Estimates for ideal, clean interfaces

{"compound": "KCl(110) (Fm-3m)/AlP(110) (F-43m) interface", "method": "ML-r2SCAN+rVV10", "work per unit area to separate the interface into two free surfaces [J/m^2]": 0.39}